Properties predicted by machine learning for possibly hypothetical materials (not first-principles results)

With ML-r²SCAN+U, we obtain for Pu2Br4F (R-3m) a second-order elastic constant C12 of 20 GPa.